Estimates for ideal, clean interfaces

Task: estimate the surrogate r2SCAN+rVV10 result for P4/nmm HfSiS(001) deposited on P21/c Pd7Se2(001).
Answer: work of separation W_sep 1.1 J/m2

Task: estimate the surrogate r2SCAN+rVV10 result for calcium(001) on a B-ended aluminium diboride-structured aluminum diboride (0001) substrate (remark: this method has passed no lab check, and failed one on pairs that react).
Answer: work of separation W_sep 2.8 J/m2